| Formula | Space group | Functional | Interband ε2 (0.5 eV) |
|---|---|---|---|
| LaNb3O8 | Pmma | ML-DFT (r2SCAN) | 6.7 |
| AgCrFe4 | P6/mmm | ML-DFT (r2SCAN) | 58 |
| ordered Sc0.5Al0.5In2N | Amm2 | ML-DFT (r2SCAN) | 49 |
| ZrGe7 | Cmcm | ML-DFT (r2SCAN) | 33.6 |
| Ca3IrIn | Fmmm | ML-DFT (r2SCAN) | 48 |
| Hf2Cu5Al12 | R-3m | ML-DFT (r2SCAN) | 103 |
| Ir2Pt2Zn | R-3m | ML-DFT (r2SCAN) | 129 |
| Ti3PtN | Cmcm | ML-DFT (r2SCAN) | 58 |